Approximate values from a learned model for possibly hypothetical materials (not calculations)

When Zn(0001) on Li2CO3(001) (zabuyelite structure) is calculated with ML-r2SCAN+rVV10 with HSE06 band edges, the electron barrier is 3.57 eV.
When glassy Sr–Fe–Co (37 at.% Sr, 33 at.% Fe and 30 at.% Co) is calculated with ML-r²SCAN (remark: a learned potential made the glass; the modulus is about 15% above a fully relaxed glass's), the Young's modulus is 36.0 GPa.
When V9GaGeSi (#25) is calculated with ML-r²SCAN, the bulk modulus is 184 GPa.
We ran ML-HSE on Sn substituting for Bi in Sr2ZnBiP (#11) (remark: further charges may be stable) and found that its transition level above valence band (0/-1) is 0.02 eV.